trigonal As3Pd6Pu3Se4Te3 in P-3m1, #164 / ML-r²SCAN+rVV10 / formation energy from the elements -0.8 eV/atom
Mg4Mn3Zn8O15 in R3m / ML-r²SCAN+rVV10 / hole effective mass m_h* 5 m_0
In0.44Sn0.27Al0.17Zn0.12O1.575 glass / ML-r²SCAN (remark: a learned potential made the glass) / ε_s 14
Ge25S31Se23Si21 glass / ML-r²SCAN (remark: a learned potential made the glass) / ε_s 10